# Values estimated by a neural network for possibly hypothetical materials

Q: What does ML-r2SCANh give for ZnGa3SnN5 (Cm)?
A: The static ε$_r$ is 10.6.